According to ML-r²SCAN+U+rVV10, Cs4FeO3 (space group P-1) (remark: without LO-TO splitting) has a highest phonon wavenumber at q = 0 (without LO–TO splitting) of 586 cm⁻¹. According to ML-r2SCAN, AcBN2 (space group P-1) (remark: without LO-TO splitting) has a highest phonon wavenumber at q = 0 (without LO–TO splitting) of 1284 cm⁻¹. According to ML-r2SCAN, orthorhombic CsInZrO4 (space group Imm2) has a m_h* of 3.5 m0. According to ML-HSE06 + SOC, the GaP0.375As0.625–germanium heterointerface, coherently strained to (110)-oriented GaAs0.5P0.5 (remark: this method failed a lab check) has a conduction-band edge of Ge above that of GaAs0.625P0.375 of -0.40 eV. At the ML-r2SCAN level, SrGeOSe2 (space group P212121) shows a high-frequency dielectric constant of 4.59. According to an ML model of the study of adsorption in HSE06+D4 (starting from r²SCAN's structures), the (10-1) monoclinic GaNbSbO5 surface (space group P21/c) has a H2O adsorption energy (HSE06+D4) of -0.93 eV. According to ML-r2SCAN, the (10-1) double perovskite Ca2MgTeO6 surface (from the bulk band edges) has an IP of 7.07 eV. At the ML-r2SCAN level, RhPb in contact with zinc oxide (0001) shows an interface energy of 1.07 J m-2. At the ML-HSE06 + SOC level, the Si0.40625Ge0.5Sn0.09375–aluminum arsenide heterointerface, coherently strained to (001)-oriented Si (remark: this method failed a lab check) shows a conduction-band edge of AlAs above that of Si0.40625Ge0.5Sn0.09375 of -0.03 eV. At the ML-HSE06 level, the (001) laurionite-type strontium hydroxide iodide surface (from the bulk band edges) shows an IP of 6.74 eV. At the ML-r2SCAN level, orthorhombic H3GaGeO5 (space group Cmm2) shows a ΔH_f of -1.51 eV/atom. According to ML-r²SCAN+rVV10, amorphous Hf48Sr38La14 oxide (remark: a learned potential made the glass) has a density of 6.91 g/cm3. According to ML-r²SCAN+U, Li2MnF4 (space group Pmmn) has a m_h* of 13.4 m0. According to ML-r2SCAN, trigonal ReMnFeCoIr2 (space group P3m1) has a ΔH_f of -0.11 eV/atom. At the ML-r²SCAN+rVV10 level, a neutral Sb monovacancy (VSb) in orthorhombic Sr3IrSb (space group Pnma) (in the antimony-rich limit) shows a defect formation enthalpy ΔH_f of 3.61 eV. According to ML-r2SCAN, Ti3Ni4Sb4 (space group I-42m) (at 300 K) has an isotopically pure lattice thermal conductivity of 11.3 W m-1 K-1.